Rough figures, taken from calculations and perturbed at random

Q: What does approximate HSE06 hybrid DFT give for an As–Ge defect pair (As<sub>Si</sub>–Ge<sub>Si</sub>) in Si?
A: The binding energy (positive if they attract) (As_Si(+1) + Ge_Si(0) → As_Si–Ge_Si(+1)) is 0.44 eV.

Q: What does approximate HSE06 hybrid DFT give for a vacancy–H defect pair (V<sub>Te</sub>–H<sub>i</sub>) in ZnTe (remark: the host may rearrange around v_Te–H_i(-1); v_Te–H_i can rearrange into a lower defect)?
A: The transition level above valence band (+1/-1) is 1.09 eV.

Q: What does approximate HSE06 hybrid DFT give for N on C's site next to O on C's site in 3C-SiC (F-43m)?
A: The binding energy (positive if they attract) (between neutral defects) is 0.1 eV.

Q: What does approximate HSE06 hybrid DFT give for a F–F defect pair (F<sub>O</sub>–F<sub>O</sub>) in Si<sub>2</sub>N<sub>2</sub>O (Cmc2<sub>1</sub>)?
A: The binding energy (positive if they attract) (F_O(-1) + F_O(+1) → F_O–F_O(0)) is 1.22 eV.

Task: estimate the approximate HSE06 hybrid DFT result for a Ca–Mg defect pair (Ca<sub>Al</sub>–Mg<sub>Al</sub>) in α-Al<sub>2</sub>O<sub>3</sub> (R-3c).
Answer: transition level below conduction band (0/-1) 6.76 eV

Q: What does approximate HSE06 hybrid DFT give for a C–vacancy defect pair (C<sub>O</sub>–V<sub>O</sub>) in monoclinic HfO<sub>2</sub> (P2<sub>1</sub>/c)?
A: The transition level above valence band (+4/0) is 2.52 eV.

Q: What does approximate HSE06 hybrid DFT give for an Al–Cl defect pair (Al<sub>Zn</sub>–Cl<sub>O</sub>) in ZnO?
A: The binding energy (positive if they attract) (between neutral defects) is -0.77 eV.

Q: What does approximate HSE06 hybrid DFT give for a Sn–N defect pair (Sn<sub>Ga</sub>–N<sub>i</sub>) in GaN?
A: The transition level above valence band (+1/0) is 2.18 eV.

Q: What does approximate HSE06 hybrid DFT give for a vacancy of As next to a vacancy of B in cubic BAs (F-43m) (remark: v_As–v_B(-1) can rearrange into a lower defect; v_As–v_B can rearrange into a lower defect)?
A: The transition level above valence band (0/-1) is 0.8 eV.

Task: estimate the approximate HSE06 hybrid DFT result for an O–Si defect pair (O<sub>As</sub>–Si<sub>As</sub>) in GaAs.
Answer: binding energy (positive if they attract) (O_As(+1) + Si_As(-1) → O_As–Si_As(0)) 0.2 eV

Task: estimate the approximate HSE06 hybrid DFT result for a Be–H defect pair (Be<sub>Al</sub>–H<sub>i</sub>) in AlN.
Answer: binding energy (positive if they attract) (Be_Al(-1) + H_i(+1) → Be_Al–H_i(0)) 2.31 eV

Q: What does approximate HSE06 hybrid DFT give for a S dopant on an O site (S<sub>O</sub>) in c-In<sub>2</sub>O<sub>3</sub>?
A: The transition level above valence band (+2/0) is 1.42 eV.

Task: estimate the approximate HSE06 hybrid DFT result for a Mg–H defect pair (Mg<sub>Hf</sub>–H<sub>i</sub>) in ordered Hf<sub>0.5</sub>Zr<sub>0.5</sub>O<sub>2</sub> (Pc) (compositionally ordered alloy) (remark: the host may rearrange around Mg_Hf–H_i(+2); a lower state of Mg_Hf–H_i(+2) may be missing; the host may rearrange around Mg_Hf(+1); a lower state of Mg_Hf(+1) may be missing).
Answer: binding energy (positive if they attract) (Mg_Hf(+1) + H_i(+1) → Mg_Hf–H_i(+2)) 0.53 eV

Q: What does approximate HSE06 hybrid DFT give for a Sr–vacancy defect pair (Sr<sub>La</sub>–V<sub>O</sub>) in rhombohedral perovskite AlLaO<sub>3</sub>?
A: The binding energy (positive if they attract) (Sr_La(-1) + v_O(+1) → Sr_La–v_O(0)) is 0.21 eV.

Q: What does approximate HSE06 hybrid DFT give for a N–vacancy defect pair (N<sub>S</sub>–V<sub>S</sub>) in 2H-MoS<sub>2</sub> (P6<sub>3</sub>/mmc)?
A: The binding energy (positive if they attract) (N_S(-1) + v_S(0) → N_S–v_S(-1)) is 0.61 eV.

Task: estimate the approximate HSE06 hybrid DFT result for a Sb–O defect pair (Sb<sub>Ge</sub>–O<sub>i</sub>) in Ge.
Answer: binding energy (positive if they attract) (Fermi level at the valence band's top) 0.17 eV